Estimates, from a fitted model

For each compound: ML-estimated resistivity [μΩ cm]; ML-estimated incompressibility [GPa]; ML-estimated melting point [K]; ML-estimated formation energy [eV/atom]; ML-estimated total thermal conductivity [W/(m K)]
Im-3m Ta0.59Re0.41 = 12.5 265 3206 -0.37 69
tetragonal NdRh2Cu2C (I4/mmm, No. 139) = 58 150 1467 -0.36 15.3
TeCu0.03Ni0.977 = 54 85 1271 -0.27 16.1
DyFePO = 382 118 1924 -2.1 4.44
Zn3N = 45.2 86 932 0.02 19.2
Zr0.2Mn3.8N = 181 150 1515 -0.31 7.3
NdGa4AsGe2 = 77 71 878 -0.41 9.6
CaAl6 = 17.1 66 1061 -0.16 47.3
Hf1.2Zr0.8N = 42.5 180 2589 -1.4 26.0
YRh2Pb = 22.7 134 1743 -0.65 35.1
Ti2SiC = 25.9 179 2329 -0.9 38.1
Ca3Ge13Rh4 = 138 95 1117 -0.49 7.3
Ti4Pd2O = 287 186 1746 -1.2 2.93
Ni3Sn2Se2 = 46.3 80 1009 -0.35 17.2
Heusler ScGaCo2 = 23.0 158 1627 -0.47 39.9
Mg3Cu13S20 = 139 84 1094 -0.45 4.78
P63/mmc Zr1.85Nb0.15FeC = 126 156 1984 -0.57 5.5
Ti2Te2As = 153 40.7 1509 -0.9 5.8
B2CRh2Ho = 56 208 2016 -0.62 21.2
Ta6Ti5 = 73 141 1983 -0.02 13.1
EuGe2 = 113 54 1318 -0.62 8.1
Ho0.5Ta0.5 = 51 87 2054 0.03 18.1
Nb6H5 = 26.8 183 1513 -0.20 34.4
BaFeCoAs2 = 123 66 1432 -0.65 2.47
Ti6Ni16Ge7 = 433 181 1549 -0.55 2.78
orthorhombic TaPtGe (Pnma, No. 62) = 225 208 1749 -0.51 5.5
Fe1.18Pd0.82 = 13.2 162 1528 -0.11 59
TaNiSe5 = 74 44.2 1151 -0.56 5.0
Y(Al2Zr)4 = 46.2 106 1824 -0.59 19.7
NaRu2As2 = 85 70 1387 -0.42 11.8
monoclinic Ho2Fe5B4 (C2/m, No. 12) = 85 151 1785 -0.42 16.1
C4NbSTaZr = 98 233 2794 -0.8 18.1